Estimated by a model fitted to DFT

{"compound": "W (110) (Im-3m) covered by Zr5Te4 (100) (I4/m)", "method": "ML-predicted r2SCAN+rVV10", "interfacial work of separation [J/m^2]": 1.99}